A fitted model's guesses for known or invented materials

[ML-r2SCAN meta-GGA] tantalum-zirconium-silicon-phosphorus amorphous alloy (51 at.% Ta, 20 at.% Zr, 13 at.% Si and 16 at.% P) (remark: a learned potential made the glass): energy of formation from the elements = -0.48 eV/atom
[ML-r²SCAN+U] Hg2O4Zn in Pnma: electron band mass = 0.78 m₀
[ML-r2SCAN meta-GGA] Pd2Ga contact to InAlAs2(110): interfacial energy γ = 0.72 J m-2
[ML-HSE06 hybrid DFT] Er2O2(CN2) in P-3m1, C on Er's site (remark: further charges may be stable; 4f levels left out): (0/-) thermodynamic transition level above the valence band edge = 3.09 eV
[ML-r2SCAN meta-GGA] AlBa4Hg3Mg4Pd6Pt2 in C2/c: K0 = 58 GPa
[ML-r2SCAN meta-GGA] Co3Ga3Zn (011) in Pmma: surface formation energy = 1.57 J m-2
[an ML model of the study of a defect (r²SCAN+rVV10, against HSE06's band edges)] AsIn in F-43m, Mo(As) defect (remark: further charges may be stable): E_f(defect) at EF = (EV + EC)/2 for the most favorable chemical potentials = 3.09 eV
[ML-RPBE] Lu2S12W3 (010) in Pbcn: RPBE adsorption energy of H = 0.68 eV
[ML-r²SCAN+rVV10] Al(001) on Na2O(111) (antifluorite structure) (remark: this method failed a lab check): interface separation energy = 0.44 J m-2
[ML-r2SCAN meta-GGA] a-Al2O3 with a MoRu metal gate (remark: a learned potential made the glass; this method failed a lab check): effective work function = 4.17 eV
[ML-r²SCAN+rVV10] hexagonal GaN(11-20)/tetragonal AgAlSe2(101) (remark: this method failed a lab check): work of separation per unit area = 0.98 J m-2
[an ML model of the study of a defect (r²SCAN+rVV10, against HSE06's band edges)] AlCdSbTe in R3m, H(i) defect (remark: further charges may be stable): E_f(defect) at EF = (EV + EC)/2 for the most favorable chemical potentials = 1.78 eV
[ML-HSE06 + spin-orbit coupling] CdS0.9375Te0.0625/AlAs on GaSb(110) (remark: this method failed a lab check): valence-band offset (CdS0.9375Te0.0625 minus AlAs) = -0.88 eV
[ML-r2SCAN meta-GGA] Ag2F5Mg in Pbcn: estimated VBM–CBM gap = 0.00 eV
[ML-r2SCAN meta-GGA] Ir6Nb6Ni6V5W2 in P2/m, Va(Nb)⁰ defect, Nb-rich limit: ΔEf = 2.68 eV
[ML-r2SCAN meta-GGA] O6RbSe2Y in P6_3mc: electron band mass = 2.13 m₀